Surrogate-model predictions

palladium(110)/strontium selenide (100); estimated r2SCAN+rVV10 (remark: this method failed a lab check: work of separation); separation work: 1.45 J/m2
ScRh₃(110)/tungsten mononitride (101̄2); estimated r2SCAN+rVV10; separation work: 4.94 J/m2
P2/c YTaO4(001) on Pcca BiGaO3(001); estimated r2SCAN+rVV10; separation work: 1.41 J/m2
Zr₅Ge₃(101̄0)/calcium fluoride (110); estimated r2SCAN+rVV10 (remark: this method failed a lab check: work of separation); separation work: 1.28 J/m2
BaPd(010)/nickel monoboride (010); estimated r2SCAN+rVV10; separation work: 1.38 J/m2
Ti₃O(0001)/FeNi₃(111); estimated r2SCAN+rVV10; separation work: 5.43 J/m2
VTc(110)/ScNi₂(110); estimated r2SCAN+rVV10; separation work: 4.62 J/m2
neodymium(0001)/titanium nitride (100); estimated r2SCAN+rVV10; separation work: 1.64 J/m2
SrMg(100)/TiW(100) [bcc (100)]; estimated r2SCAN+rVV10; separation work: 2.19 J/m2
vanadium pentoxide (001)/zinc germanium nitride (100); estimated r2SCAN+rVV10; separation work: 0.74 J/m2
P-43m Cu3NbS4(110) on Fd-3m La2Zr2O7(110); estimated r2SCAN+rVV10; separation work: 0.66 J/m2
I41/a BaWO4(001) on Pmc21 AlInN2(100) [wurtzite (11-20)]; estimated r2SCAN+rVV10; separation work: 1.79 J/m2
gallium selenide (0001) (P6₃/mmc)/cesium peroxide (010); estimated r2SCAN+rVV10; separation work: 0.31 J/m2
CoSn(101̄0)/lanthanum oxyfluoride (001); estimated r2SCAN+rVV10 (remark: this method failed a lab check: work of separation); separation work: 1.02 J/m2
PtCoO₂(011̄2)/platinum manganese (101); estimated r2SCAN+rVV10; separation work: 2.59 J/m2
P63/mmc Ti2GaC(0001) on R-3 Ba2BiSbO6(10-11); estimated r2SCAN+rVV10 (remark: this method failed a lab check: work of separation); separation work: 4.24 J/m2
NdHg(110)/barium tungstate (001); estimated r2SCAN+rVV10 (remark: this method failed a lab check: work of separation); separation work: 0.89 J/m2
zirconium disilicide (001)/Pt₃Sn(111) interface; estimated r2SCAN+rVV10 (remark: this method has passed no lab check, and failed one on pairs that react); ideal work of separation (W_sep): 3.35 J/m2
niobium phosphide (103)/chrome carbide (001); estimated r2SCAN+rVV10; separation work: 3.75 J/m2
CoAl(110) on YB2(10−11) (aluminium diboride structure); estimated r2SCAN+rVV10 (remark: this method has passed no lab check, and failed one on pairs that react); ideal work of separation (W_sep): 3.03 J/m2
P4/mmm TaRu(101) on I41/a BaMoO4(101); estimated r2SCAN+rVV10 (remark: this method failed a lab check: work of separation); separation work: 1.14 J/m2
titanium disilicide (001) (Fddd)/copper(100); estimated r2SCAN+rVV10; separation work: 3.12 J/m2
Fd-3m ZrW2(100) on P63/mmc La(0001); estimated r2SCAN+rVV10; separation work: 3.18 J/m2
Pm-3m TiRu(100) on Fm-3m Ir(100); estimated r2SCAN+rVV10; separation work: 6.52 J/m2